Calculated results with some random noise added

At the approximate HSE06 level, the barium-aluminum pair (Ba_Hf–Al_Hf) in monoclinic HfO2 (P2_1/c) (remark: the host may rearrange around Al_Hf–Ba_Hf(-1)) shows a (-3/-1) thermodynamic transition level above the valence band edge of 2.14 eV.